* Mg3Lu4O9 (R3): ML-r2SCAN (remark: without LO-TO splitting) top zone-centre optical mode 679 1/cm
* Ba8Ga8Si7C (P63/mmc): ML-r2SCAN predicted E_gap 0.00 eV
* Rb3YGd2Se6 (C2/m): ML-r2SCAN+rVV10 electron effective mass m* 0.66 m_0
* MgCu2 contact on AlGaN2(0001): ML-r2SCAN γ_int 1.08 J/m2
* sodium indate (NaInO2) (R-3m): ML-r2SCAN bulk elastic modulus 105 GPa
* YbRh3Ni(111) slab (Pm-3m): ML-r2SCAN surface energy 1.87 J/m2
* Lu2Hf2Ni3O10 (P2/m), Lu and Hf on each other's sites, charge: 0: ML-r2SCAN ΔE for site exchange of a nearby atom pair 0.73 eV
* Ti5NbGa3 (P6_3/mcm): ML-r2SCAN enthalpy of formation -0.43 eV per atom